ML-r2SCAN, quasi-harmonic to first order gives Ta2Al3C4 in P63/mmc an average linear CTE at 300 K (r2SCAN) of 5.8 10⁻⁶/K. ML-r2SCAN, quasi-harmonic to first order predicts that NaGe3C3N4 in P21 has an average linear CTE at 300 K (r2SCAN) of 12.5 10⁻⁶/K. ML-DFT-r2SCAN gives monoclinic SSiTeTi₂ in C2/m a mean linear CTE at 300 K of 12.3 10⁻⁶/K. ML-DFT-r2SCAN predicts that hexagonal B₂MnNb in P-6m2 has a mean linear CTE at 300 K of 6.5 10⁻⁶/K.